Crystal & Space group & Case & Method & Remark & (1+/0) defect level above the top of the valence band [eV] \\
\hline
cubic TiV$_2$O$_7$ & Pa$\bar{3}$ & interstitial H atom ($\mathrm{H_{i}}$) & ML-HSE06 hybrid DFT & further charges may be stable & 2.87 \\